Surrogate-model predictions

## wurtzite GaN, W–F defect pair (W_{Ga}–Fᵢ)
surrogate HSE06 hybrid DFT results
binding energy of the complex for neutral defects (positive = bound): 3.15 eV